All results below come from a machine-learned surrogate that estimates what the named method would give; none is a calculation or measurement. Some random noise has been added.

The entry for C at a site normally held by Ge immediately neighbouring one Mn atom in an interstitial position in SiGe, ordered as zinc blende (the real alloy is random) records the estimated HSE06 defect binding energy (pair and separate parts all uncharged, positive means bound) as 0.61 eV.
We consider a complex of one vacancy and one Sn and two Be on adjoining lattice sites in Si, for which the estimated HSE06 total neutral-cluster binding energy is 4.1 eV.
Estimated HSE06 | a defect pair in SiGe with Cu on the Si sublattice next to an extra vanadium atom between lattice sites | defect binding energy (pair and separate parts all uncharged, positive means bound) | about 2.0 eV
We consider the nearest-neighbour configuration of Hf occupying one Si site and Be substituting for Si in Si, for which the estimated HSE06 neutral-pair binding energy (positive when the pair is more stable than its separate neutral parts) is about 1.22 eV.
In this work, the capture energy (drop in energy on adding one neutral interstitial to the neutral cluster) for a vacancy whose nearest neighbours include four Te in silicon after capturing a single W interstitial at the estimated HSE06 level is 0.0 eV.
Note that the estimated HSE06 binding energy (drop in energy from two distant neutral defects to one neutral pair) for the nearest-neighbour configuration of the Au interstitial and substitutional Mg in Ge is 2.86 eV.
The estimated HSE06 number for the neutral binding energy (referenced to the two isolated neutral defects, positive if pairing is favoured) of the nearest-neighbour configuration of Mg on the Si sublattice and a single Ga atom replacing Si in silicon is 0.8 eV.
Method: estimated HSE06; property: defect binding energy (pair and separate parts all uncharged, positive means bound); structure: Sb at a site normally held by Ge and substitutional Ta on the Ge site in adjacent positions in the SiGe, ordered as zinc blende (the real alloy is random) lattice; value: 0.4 eV.
Applied to a single S2V defect in Si after capturing Ru at an interstitial site (remark: all defects neutral), estimated HSE06 gives the interstitial trapping energy as 2.2 eV.
